Q: What does ML-hybrid DFT (HSE06) give for K$_2$Ce$_2$NiGe$_3$Se$_{11}$ [I222]?
A: The estimated bandgap is 2.28 eV.

Q: What does ML-DFT (r2SCAN) give for HgCeF6 [P2/c]?
A: The m$_h$ is 3.22 m_e.